crystal & space group & system & functional & remark & result \\
\hline
glassy As$_{0.33}$Sb$_{0.31}$S$_{0.27}$Ge$_{0.09}$ & - & - & ML-r2SCAN+rVV10 & a learned potential made the glass & ΔE$_{f}$ -0.02 eV/atom \\
BaCaZnP$_{2}$ & Cmc2$_{1}$, No. 36 & Cs$_{\mathrm{Ba}}$ & ML-HSE & further charges may be stable & (0/-) CTL above the VBM 0.01 eV \\
K2BeAlTiO4(AsO4) & P21 & - & ML-r²SCAN & - & elastic shear modulus 28.8 GPa \\
ordered BaSe$_{0.75}$S$_{0.25}$ & Pmmm, No. 47 & temperature: 300 & ML-r2SCAN+rVV10 & - & mean κ$_{lat}$ at 300 K with no phonon–isotope scattering (r2SCAN phonon BTE) 5.5 W m⁻¹ K⁻¹ \\